ML estimates for known or invented materials.

formula	symmetry	method	Poisson ratio
Ba₂CrSiPd₂Pt	Pmm2, no. 25	ML-r2SCAN	0.336
Ti₃RhPt₂	P4/mmm, no. 123	ML-r2SCAN	0.320
Fe2Si5Ru3	P-4m2	ML-r2SCAN	0.278
La2Th3B6C4	R3	ML-r2SCAN	0.252
Zr₂CN	P4/mmm, no. 123	ML-r2SCAN	0.205
Ca₄In₂CuP₂Ir	Pmn2₁, no. 31	ML-r2SCAN	0.260
Hf₄FeNi₂C₅	P1, no. 1	ML-r2SCAN	0.251
Mg5Nb6Sn3Se3S7	P63/mcm	ML-r2SCAN	0.256
Tl₃ZnCr₈Se₁₆	R3m, no. 160	ML-r2SCAN	0.330
Y₅ZrIr₆	Immm, no. 71	ML-r2SCAN	0.361
AgSeTe2O8	C2/m	ML-r²SCAN+rVV10	0.302
CsYCdSe3	Cmcm	ML-r²SCAN+rVV10	0.230
SrPuNi₁₀Ge₄	R3m, no. 160	ML-r2SCAN	0.328
YTeSe	P4₂/mcm, no. 132	ML-r2SCAN	0.298
Dy₄Al₃Ni	Pmmm, no. 47	ML-r2SCAN	0.287
KPdIrGe2	I-4m2	ML-r2SCAN	0.244